Estimates from a network trained on simulations for real and hypothetical materials (not first-principles results):

ML-r²SCAN+rVV10 run on monoclinic B12H8MnN2O4 [C2/c] finished: bulk over shear modulus = 2.12
ML-DFT-r2SCAN run on Ba4HfN4 [P-1] finished: bulk over shear modulus = 2.90
ML-DFT-r2SCAN run on Zr4AsSe5 [I4/mmm] finished: bulk over shear modulus = 1.73
ML-DFT-r2SCAN run on monoclinic CaLaSc2S4 [P2/m] finished: bulk over shear modulus = 1.66
ML-DFT-r2SCAN run on rhombohedral La6CoIrPt2 [R3] finished: bulk over shear modulus = 3.04
ML-DFT-r2SCAN run on SrRhSN [P4/nmm] finished: bulk over shear modulus = 2.04
ML-DFT-r2SCAN run on trigonal HgBeCuF6 [P-31c] finished: bulk over shear modulus = 3.52
ML-DFT-r2SCAN run on hexagonal Hf2AlN [P63/mmc] finished: bulk over shear modulus = 1.38
ML-DFT-r2SCAN run on Zr3Cu4Nb2 [C2/m] finished: bulk over shear modulus = 3.19
ML-DFT-r2SCAN run on tetragonal SrCoNiSi2 [I-4m2] finished: bulk over shear modulus = 1.31
ML-DFT-r2SCAN run on rhombohedral CrMo6Se8 [R-3] finished: bulk over shear modulus = 2.24
ML-r²SCAN+rVV10 run on rhombohedral BaZrSb2 [R-3m] finished: bulk over shear modulus = 1.82
ML-r²SCAN+rVV10 run on C7H7ClN2O3 [C2/c] finished: bulk over shear modulus = 2.61
ML-r²SCAN+rVV10 run on orthorhombic C4H3N3O4Cu [Pca21] finished: bulk over shear modulus = 2.22
ML-DFT-r2SCAN run on tetragonal Mg2Cr3Ir3Ru2 [P4/mmm] finished: bulk over shear modulus = 1.69
ML-DFT-r2SCAN run on monoclinic LiIrPd3Au [P2/m] finished: bulk over shear modulus = 2.87
ML-DFT-r2SCAN run on ScTaRuIr [F-43m] finished: bulk over shear modulus = 3.35
ML-DFT-r2SCAN run on tetragonal Ni9AuSb2 [P4/mmm] finished: bulk over shear modulus = 2.41
ML-r²SCAN+rVV10 run on triclinic C9H9FN2O [P-1] finished: bulk over shear modulus = 2.28
ML-DFT-r2SCAN run on Zr2IrPtCu2In2 [P-4m2] finished: bulk over shear modulus = 4.21
ML-DFT-r2SCAN run on tetragonal LaPd2PtGe [I4mm] finished: bulk over shear modulus = 3.15
ML-DFT-r2SCAN run on hexagonal Zr4AuGaC2 [P-6m2] finished: bulk over shear modulus = 2.11
ML-DFT-r2SCAN run on hexagonal ZrMn6Ge6 [P6/mmm] finished: bulk over shear modulus = 1.37
ML-DFT-r2SCAN run on trigonal CdIrAsO6 [P-31c] finished: bulk over shear modulus = 2.48